Approximate values: calculated results with some random noise added.

Evaluating the segregation energy from bulk In0.5Al0.5P for Se in place of P at the interface of In0.5Al0.5P on In0.5Ga0.5P(001) (1.55×10¹⁴ per cm²) with approximate HSE06 gives 0.03 eV.
For a system consisting of Sb in place of As at the interface of Al0.5Ga0.5As on GaAs(001) (1.56×10¹⁴ per cm²), the approximate HSE06 segregation energy from bulk GaAs is about 0.0 eV.
Approximate r2SCAN+rVV10 with HSE06 band edges conduction band step from MoSi2N4 to In2Se3-tet for the In2Se3-tet/MoSi2N4 vdW heterojunction: -0.63 eV.
According to approximate r2SCAN with HSE06 band edges, the Schottky barrier Φp for MoSi2 in contact with Si(110), with As segregation (remark: this method failed its lab check) equals 0.5 eV.
The approximate r2SCAN+rVV10 with HSE06 band edges prediction for the conduction band step from GeI2 to In2Se3-tet of the In2Se3-tet/GeI2 vdW heterojunction is about 0.03 eV.
Within the approximate r2SCAN approximation, the solute–vacancy pair binding energy (negative = repulsive) for Mo migration by the vacancy mechanism in Ag (Fm-3m, fcc, on Ag's site, paired with a vacancy of Ag) takes the value about 0.0 eV.
For substitutional boron on the carbon site complexed with a carbon self-interstitial in 4H-silicon carbide (P63mc) (remark: B_C–C_i(+2) has rearranged away from the named sites; B_C–C_i(+1) has rearranged away from the named sites), we find the approximate r2SCAN E(+2/+1) - E_VBM to be about 1.47 eV.
Modelling the RbSmO2(10-14)/AlP(110) heterojunction (remark: 4f levels left out) with approximate r2SCAN+rVV10 with HSE06 band edges, one finds that the valence band step from AlP to RbSmO2 is -1.58 eV.
Evaluating the conduction band step from In0.75Al0.25Sb to In0.875Ga0.125Sb for the InAlSb (75% In)/InGaSb (87.5% In) interface (substrate: InSb(001)) (remark: a layer has next to no gap) with approximate HSE06 + SOC gives about -0.35 eV.
For the Schottky barrier Φp of TaC in contact with Cd2SeTe(110) (remark: this method failed a lab check: a barrier's change between two contacts on one III–V crystal; this method failed a lab check: a barrier's change between two nitrides or other such compounds on Si or Ge), approximate r2SCAN with HSE06 band edges yields about 1.0 eV.
For the E(+6/+4) - E_VBM for substitutional carbon on the oxygen site complexed with an oxygen vacancy in bixbyite indium oxide (remark: C_O–v_O(+6) may not be converged; the host may rearrange around C_O–v_O(+4)), the approximate r2SCAN value is 0.95 eV.
Using approximate HSE06, we find that the energy barrier for three-dimensional migration for Sn_i migration in zincblende boron nitride (doubly positive) is 7.01 eV.
Property: activation barrier for 3D migration (upper bound); system: W migration by the interstitial mechanism in ZrO2 (P21/c, monoclinic, charge +6) (remark: r2SCAN's barrier changed by -0.81 eV from the smaller supercell to the larger, so it may not be converged in the cell's size; The r2SCAN search in 96 sites also met a path whose top is at only about 2.0 eV); approximate r2SCAN value: about 2.98 eV.
Next is substitutional yttrium on the hafnium site complexed with the hydrogen interstitial in baddeleyite-type hafnium oxide, where approximate PBE0 puts the binding energy of the complex ((Y_Hf–H_i) (q = -2) formed from Y_Hf (q = -1) + H_i (q = -1), > 0 is attractive) at -0.25 eV.
For Ga on Al's site next to a vacancy of O in θ-Al2O3 (C2/m), the E(-1/-2) - E_VBM at the approximate HSE06 level of theory is about 6.07 eV.
Estimated mean segregation energy ΔE_seg per point defect for the Cu Σ7(123) GB with C interstitials at sites 1 and 2 (approximate r2SCAN): about -0.7 eV.
